Machine-learning estimates for materials that may not exist (not first-principles results):

BaTl2Ag2GeTeO4 in P-1, #2 / ML-r2SCAN meta-GGA / optical dielectric constant calculated with r2SCAN 6.32
MgGa2HfO6 in R3, #146 / ML-r2SCAN meta-GGA / electronic contribution to the dielectric constant 3.94
Tb2Zr2O7 in Fd-3m / ML-PBEsol+U / electronic contribution to the dielectric constant 4.73
LiAlGeSe4 in I-4 / ML-r2SCANh / electronic contribution to the dielectric constant 5.35
Ba2MoTeO8 in Pma2, #28 / ML-r2SCAN meta-GGA / optical dielectric constant calculated with r2SCAN 3.43
NaGaH4 in Pnma, #62 / ML-r2SCAN meta-GGA / electronic contribution to the dielectric constant 2.84
Gd16Ga8O35 in P1, #1 / ML-HSE06 hybrid DFT / electronic contribution to the dielectric constant 3.99
Rb3Ba3Mg12P23 in Cm, #8 / ML-r2SCAN meta-GGA / electronic contribution to the dielectric constant 7.21
CuRhW2O8 in P-1 / ML-HSE06 hybrid DFT / electronic contribution to the dielectric constant 6.15
Zn2Si2As3P in P-3, #147 / ML-r2SCAN meta-GGA / electronic contribution to the dielectric constant 10.7
Al4GePbO2F8 in P2_1, #4 / ML-r2SCAN meta-GGA / electronic contribution to the dielectric constant 2.97
AgBiS2O8 in Pmm2, #25 / ML-HSE06 hybrid DFT / electronic contribution to the dielectric constant 3.19
MgZnTeO in Cc, #9 / ML-r2SCAN and r2SCAN+rVV10 / electronic contribution to the dielectric constant 5.49
Rb2SrCr2O8 in R-3m, #166 / ML-r2SCAN meta-GGA / electronic contribution to the dielectric constant 3.07
Tl2CdI4 in P2_1, #4 / ML-HSE06 hybrid DFT / electronic contribution to the dielectric constant 4.89
Nd4Y3ScO12 in P-1, #2 / ML-HSE06 hybrid DFT / electronic contribution to the dielectric constant 3.95